Machine-learning estimates, not calculations

ML-predicted HSE06 predicts that Ca on Hf's site next to N on O's site in HfZrO4 in Pc (an ordered alloy) has a complex binding energy ((Ca$_\text{Hf}$-N$_\text{O}$)$^{•}$ formed from Ca$_\text{Hf}$′′ + N$_\text{O}^{•••}$, energy cost of separating the pair) of 1.57 eV.
ML-estimated r2SCAN gives vacancy-mediated Bi diffusion on the Mo sublattice in bcc molybdenum in Im$\bar{3}$m a migration barrier of 1.77 eV.
surrogate HSE06 gives the Nb$_\text{B}$-Y$_\text{B}$ associate in c-boron nitride a complex binding energy (Fermi energy at the valence band edge, energy cost of separating the pair) of 0.24 eV.
ML-predicted HSE06 predicts that the Mn$_\text{i}$-Na$_\text{i}$ associate in InGaZnO$_4$ (IGZO) in P2/m (modeled as an ordered alloy) (remark: shallow levels aren't counted) has a transition level ε(3+/4+) measured down from the CBM of 2.32 eV.
surrogate HSE06 gives Al on Mo's site next to a vacancy of S in 2H-MoS2 in P63/mmc (remark: shallow levels aren't counted) a transition level ε(-/0) measured from the VBM of 0.08 eV.
ML-HSE06 gives Ga on As's site next to Lu on Ga's site in zinc-blende GaAs in F-43m a complex binding energy (neutral pair from neutral constituents, energy cost of separating the pair) of 0.32 eV.
ML-estimated HSE06 gives the Lu$_\text{Al}$-H$_\text{i}$ associate in w-aluminum nitride (remark: shallow levels aren't counted) a transition level ε(-/+) measured from the VBM of 3.3 eV.
ML-estimated HSE06 predicts that the Cr$_\text{i}$-Cr$_\text{i}$ associate in diamond cubic silicon in Fd$\bar{3}$m has a complex binding energy ((Cr$_\text{i}$-Cr$_\text{i}$)$^{×}$ formed from Cr$_\text{i}^{×}$ + Cr$_\text{i}^{×}$, energy cost of separating the pair) of 0.98 eV.
surrogate HSE06 predicts that the Y$_\text{Ga}$-Li$_\text{i}$ associate in wurtzite gallium(III) nitride in P6$_3$mc has a complex binding energy ((Y$_\text{Ga}$-Li$_\text{i}$)$^{•}$ formed from Y$_\text{Ga}^{×}$ + Li$_\text{i}^{•}$, energy cost of separating the pair) of 0.11 eV.
ML-r2SCAN gives Ga migration by the interstitial mechanism in ZnS in F-43m (zinc-blende, charge +1) a migration barrier of 1.01 eV.
ML-HSE06 gives N on O's site next to Sc on Al's site in alpha-Al2O3 in R-3c (remark: shallow levels aren't counted) a transition level ε(+/3+) measured down from the CBM of 7.07 eV.
ML-predicted r2SCAN gives La migration by the vacancy mechanism in ZnO in P63mc (wurtzite, on Zn's site, paired with a vacancy of Zn, charge -1) a migration barrier of 1.77 eV.
ML-r2SCAN gives vacancy-mediated Li diffusion on the Si sublattice in 3C-silicon carbide in F$\bar{4}$3m (-2 charge state) a migration barrier of 3.8 eV.
ML-estimated HSE06 predicts that P on O's site next to interstitial K in tetragonal SrTiO3 in I4/mcm (remark: shallow levels aren't counted) has a transition level ε(4+/6+) measured from the VBM of 1.78 eV.
surrogate HSE06 gives the Be$_\text{Ga}$-Ta$_\text{Ga}$ associate in zinc-blende gallium antimonide a complex binding energy (Fermi energy at mid-gap, energy cost of separating the pair) of 0.03 eV.
ML-predicted HSE06 predicts that the N$_\text{O}$-Hf$_\text{i}$ associate in HfO$_2$ (hafnia) in Pca2$_1$ (remark: shallow levels aren't counted) has a transition level ε(3+/5+) measured from the VBM of 1.04 eV.